Machine-learning estimates for materials that may not exist (not calculations)

We ran ML-r²SCAN on Si5Pt2Ni3 (space group C2/m, no. 12) and found that its heat of formation is -0.51 eV/atom.
We ran ML-r²SCAN on Ge3Pd (space group Pnma) and found that its heat of formation is -0.05 eV/atom.